A fitted model's guesses

According to ML-r2SCAN, the a-HfO2/Bi3Hf interface (remark: a learned potential made the glass; this method failed a lab check) has an effective work function of 3.8 eV.
At the ML-r2SCAN level, the a-SiO2/Ba3Ir interface (remark: a learned potential made the glass; this method failed a lab check) shows an effective work function of 2.8 eV.
At the ML-r2SCAN level, MgPd on amorphous HfSiO4 (remark: a learned potential made the glass; this method failed a lab check) shows an effective work function of 3.9 eV.
According to ML-r2SCAN, the a-Al2O3/largely disordered Ti3Hf interface, with 4.5 interfacial O atoms per nm² (remark: a learned potential made the glass; this method failed a lab check) has an effective work function of 3.6 eV.